Within ML-HSE06 hybrid DFT, Be5O2Te3 (space group I-4m2) is found to have an estimated band-gap energy of 2.32 eV.
Within ML-HSE06 hybrid DFT, AlGaSe3 (space group I4_1/amd) is found to have an estimated band-gap energy of 1.72 eV.
Within ML-HSE06 hybrid DFT, ordered GaSb0.75P0.25 (space group I-42m) is found to have an estimated band-gap energy of 1.11 eV.
F36KNa11Rh6 (space group P1) was studied in ML-HSE06 hybrid DFT, where its estimated band-gap energy equals 1.94 eV.
Au2BrIO2 (space group P2_1/m) was studied in ML-G0W0 with spin-orbit coupling, where its estimated band-gap energy equals 1.26 eV.
Mn4O10Si (space group P4_2/mnm) was studied in ML-HSE06 hybrid DFT, where its estimated band-gap energy equals 1.95 eV.
Within ML-HSE06 hybrid DFT, CsFe2KMo2O10 (space group P2_1) is found to have an estimated band-gap energy of 4.07 eV.
Within ML-HSE06 hybrid DFT, Tl4PbTeBr8 (space group I-4) is found to have an estimated band-gap energy of 2.58 eV.
Within ML-HSE06 hybrid DFT, H8LaN4Na (space group C2/c) is found to have an estimated band-gap energy of 4.05 eV.
PuRbTe3Zn (space group P4_2/mcm) was studied in ML-HSE06 hybrid DFT, where its estimated band-gap energy equals 1.54 eV.
Within ML-HSE06 hybrid DFT, Al2Mg2Se5 (space group P-3m1) is found to have an estimated band-gap energy of 2.13 eV.
B2N4Sr3 (space group Pm-3m) was studied in ML-HSE06 hybrid DFT, where its estimated band-gap energy equals 3.15 eV.
Within ML-HSE06 hybrid DFT, BeBr·H2O (space group Cmcm) is found to have an estimated band-gap energy of 5.74 eV.
Within ML-HSE06 hybrid DFT, BrCrO4Y (space group C2/m) is found to have an estimated band-gap energy of 1.68 eV.
Within ML-HSE06 hybrid DFT, BaBi4Ca3Sb4 (space group Cmcm) is found to have an estimated band-gap energy of 0.00 eV.
Within ML-HSE06 hybrid DFT, B2BrH2I3 (space group P3m1) is found to have an estimated band-gap energy of 3.98 eV.
Ga6LaRh (space group C2/c) was studied in ML-HSE06 hybrid DFT, where its estimated band-gap energy equals 0.00 eV.
AlCu3F13Fe (space group P-42_1m) was studied in ML-HSE06 hybrid DFT, where its estimated band-gap energy equals 0.34 eV.
AsInPY (space group R3m) was studied in ML-G0W0 with spin-orbit coupling, where its estimated band-gap energy equals 0.92 eV.
Within ML-HSE06 hybrid DFT, Ag6Ba5Ca5Sc4Sn10 (space group Pm) is found to have an estimated band-gap energy of 0.00 eV.
Ca5Ge4Mg3Se16 (space group C2/m) was studied in ML-HSE06 hybrid DFT, where its estimated band-gap energy equals 2.34 eV.
Cd4GeNi2Se18Zn11 (space group P3m1) was studied in ML-HSE06 hybrid DFT, where its estimated band-gap energy equals 1.12 eV.
CsBeI3 (space group C2/m) was studied in ML-HSE06 hybrid DFT, where its estimated band-gap energy equals 4.95 eV.
Br5CdCl5Li3Rb5 (space group Cc) was studied in ML-HSE06 hybrid DFT, where its estimated band-gap energy equals 4.88 eV.
Within ML-HSE06 hybrid DFT, F4O2SiSn (space group P-1) is found to have an estimated band-gap energy of 5.38 eV.
Cr3IrK6LiO18Sr2 (space group P2_1/c) was studied in ML-HSE06 hybrid DFT, where its estimated band-gap energy equals 2.02 eV.
Sr6YNbSnO12 (space group P-1) was studied in ML-HSE06 hybrid DFT, where its estimated band-gap energy equals 4.92 eV.
GaS3V (space group P2_1/m) was studied in ML-HSE06 hybrid DFT, where its estimated band-gap energy equals 1.67 eV.
Within ML-HSE06 hybrid DFT, HgNi2Tb6 (space group Immm) (remark: 4f levels left out) is found to have an estimated band-gap energy of 0.00 eV.
IrO6ScSr2 (space group P2_1/c) was studied in ML-HSE06 hybrid DFT, where its estimated band-gap energy equals 0.62 eV.
Within ML-HSE06 hybrid DFT, As6O17Ti (space group C2/m) is found to have an estimated band-gap energy of 3.61 eV.
Within ML-DD-r2SCANH with spin-orbit coupling, GdTl4Bi3Mo2O12 (space group P21/c) is found to have an estimated band-gap energy of 1.61 eV.